Q: What does ML-r²SCAN give for WSi2N4 (P63/mmc)?
A: The modulus of rigidity (G) is 82 GPa.

Q: What does ML-r2SCAN with HSE06 band edges give for Cl substituting for O in ScAlTeO6 (P-31c) (remark: further charges may be stable)?
A: The (-1/0) charge transition level above the VBM is 4.1 eV.

Q: What does ML-r2SCAN+U give for NiWCl6 (R-3)?
A: The estimated band gap is 1.3 eV.

Q: What does ML-r2SCAN+rVV10 with HSE06 band edges give for CuAu(101) on a ZrO2(100) (polar orthorhombic hafnia type) substrate?
A: The Schottky barrier to the conduction band is 1.5 eV.

Task: estimate the ML-r²SCAN result for the (001) face of Ca2Cu3O5 (Immm).
Answer: ionisation energy 2.9 eV

Q: What does ML-r²SCAN give for S as a dilute alloying solute in elemental tin (I41/amd)?
A: The solution energy E_sol (elemental solute reference) is 0.0 eV.

Task: estimate the ML-r2SCAN+rVV10 result for cubic BP(110) on a tetragonal BaTiO3(100) substrate (remark: this method failed a lab check).
Answer: separation work 1.0 J/m2

Task: estimate the ML-HSE result for RbH5P2O6 (C2/c).
Answer: clamped-ion dielectric permittivity ε(∞) 2.2

Task: estimate the ML-r2SCAN with HSE06 band edges result for Ho substituting for Pd in CuPdVO6 (P42nm) (remark: further charges may be stable; 4f levels left out).
Answer: (0/+1) charge transition level above the VBM 0.4 eV

Q: What does ML-r2SCAN+rVV10 give for PaVO5 (C2/c) (remark: without LO-TO splitting)?
A: The highest Γ-point phonon frequency is 960 cm⁻¹.

Q: What does an ML model of a dielectric-dependent hybrid + SOC give for the BiAlO3/NaTaO3 interface, (001) orientation, at the in-plane lattice constant of SrTiO3 (remark: this method failed a lab check)?
A: The hole barrier from BiAlO3 into NaTaO3 is 0.9 eV.

Task: estimate the ML-r²SCAN result for the As–Ir antisite pair in BaIr2As2 (I4/mmm) (charge: 0).
Answer: swap energy ΔE_swap for two nearby atoms 3.0 eV

Task: estimate the ML-r²SCAN result for ZrNiAs2 (Pnma).
Answer: estimated band gap 0.0 eV

Q: What does ML-r2SCAN+rVV10 give for hexagonal WN(0001) on a t-HfO2(101) substrate (remark: this method failed a lab check)?
A: The separation work is 2.5 J/m2.

Q: What does ML-r²SCAN give for La2Rh2Al (Cmce)?
A: The electron-phonon resistivity at 300 K is 139 μΩ-cm.

Task: estimate the ML-r²SCAN result for Mg2PdIn (P4/mmm).
Answer: unscreened plasma frequency 7.4 eV

Task: estimate the ML-r2SCAN+rVV10 result for orthorhombic ScSi(010) on a tetragonal Y2BiO2(001) substrate (remark: this method failed a lab check).
Answer: separation work 2.0 J/m2

Q: What does ML-r2SCAN+rVV10 give for orthorhombic CaSnO3(010) on a tetragonal SrWO4(001) substrate (remark: this method failed a lab check)?
A: The separation work is 1.5 J/m2.

Q: What does an ML model of a dielectric-dependent hybrid + SOC give for the AgNbO3/CaxPb1−xSnO3 (x = 0.5) interface, (001) orientation, at the in-plane lattice constant of Sr0.5Pb0.5TiO3 (remark: this method failed a lab check)?
A: The electron barrier from AgNbO3 into Ca0.5Pb0.5SnO3 is 1.4 eV.

Task: estimate the ML-r²SCAN result for K3CuHg2 (I-4m2).
Answer: formation energy from the elements -0.1 eV/atom

Q: What does ML-r²SCAN give for amorphous SiO2/HfO2 with an oxide layer of 75% Te and 25% Pb (remark: a learned potential made the glass; this method failed a lab check; the HfO2 is largely crystalline)?
A: The ΔVth is -0.86 V.

Task: estimate the ML-r²SCAN result for Sr3RhSi3 (Cmcm).
Answer: bulk modulus K 55 GPa

Task: estimate the ML-r²SCAN result for Ba3TlBi3F18 (Cmm2) (remark: without LO-TO splitting).
Answer: highest Γ-point phonon frequency 480 cm⁻¹

Task: estimate the ML-r²SCAN result for FeRhS4 (P21/c).
Answer: unscreened plasma frequency 1.9 eV